In place of calculations or measurements, all entries below give a machine-learned model's estimate of what the named method would yield. Some random noise has been added.

We report the surrogate HSE06 sequential binding energy (energy with which the preformed neutral cluster holds one further neutral interstitial) for interstitial zirconium trapped by a complex of one vacancy and four Zn on adjoining lattice sites in silicon-I as 2.4 eV.
Within surrogate HSE06, the association energy (neutral defects, positive means attraction) for Cd on Si's site next to Se on Ge's site in zinc-blende SiGe (F-43m, an ordered alloy) comes to 2.41 eV.
The predicted Eb (> 0 is attractive) for neutral defects for Cu on Si's site next to Ru on Ge's site in zinc-blende SiGe (F-43m, an ordered alloy), using surrogate HSE06, is 1.0 eV.
Surrogate HSE06 | a substitutional iron atom paired with a substitutional tantalum atom in silicon (Si) | pairing energy for neutral defects (energy cost of separating the pair) | about 2.7 eV
Q: What is the surrogate HSE06 association energy (neutral pair from neutral constituents, > 0 is attractive) for a complex of substitutional S on the Si site and substitutional Se on the Si site in zinc blende Si0.5Ge0.5 (ordered mixed crystal)? A: about 0.4 eV.
Within the surrogate HSE06 approximation, the binding energy E$_b$ (neutral defects, energy released on pairing) for Pd on Ge's site next to interstitial B in zinc-blende SiGe (F-43m, an ordered alloy) takes the value 3.13 eV.
The surrogate HSE06 prediction for the binding energy (positive if they attract) (between neutral defects) of an Alᵢ-Ti_{Ge} pair in Ge (germanium) is 1.30 eV.
At the surrogate HSE06 level, the association energy for neutral pair from neutral constituents (positive = bound) for a H interstitial defect neighboring a substitutional vanadium impurity in diamond cubic silicon is 1.5 eV.
Within surrogate HSE06, the binding energy (positive if they attract) (between neutral defects) for Na replacing Ge adjacent to Pt replacing Si (Na(Ge)–Pt(Si)) in zinc-blende Si0.5Ge0.5 (F-43m, ordered mixed crystal) comes to about 1.6 eV.
For interstitial molybdenum added to the vacancy-dopant cluster Sn2V in Si, surrogate HSE06 gives the neutral-interstitial binding energy as 2.29 eV.
Density functional theory with surrogate HSE06 puts the binding energy Eb (positive means attraction) for neutral pair from neutral constituents for the complex formed by a substitutional As dopant and a Cu interstitial (As_Ge–Cu_i) in diamond-cubic Ge (Fd-3m, no. 227) at 0.1 eV.
If you need the binding energy (energy released on pairing) for neutral pair from neutral constituents for the Ga<sub>Ge</sub>-Li<sub>Ge</sub> associate in zincblende SiGe (F-43m, chemically ordered alloy), surrogate HSE06 gives 0.6 eV.
With surrogate HSE06, the pair binding energy (isolated defects minus complex) for neutral defects for a substitutional iron dopant complexed with nitrogen at an interstitial site in diamond cubic silicon is 1.8 eV.
The entry for a monovacancy with three Sn and one S substituted in its first shell in diamond cubic Si (Fd-3m) records the surrogate HSE06 total association energy (energy released when the vacancy and all dopants come together, all species neutral) as about 4.8 eV.
The value we adopt for the surrogate HSE06 interstitial trapping energy of the defect in Ge made by adding one platinum atom in an interstitial position to a vacancy with three C on neighbouring lattice sites (remark: all defects neutral) is 3.52 eV.
Within the surrogate HSE06 approximation, the binding energy for neutral defects (> 0 is attractive) for the Au_Si–Zr_Si complex in zinc-blende Si0.5Ge0.5 (modeled as an ordered alloy) takes the value 0.6 eV.
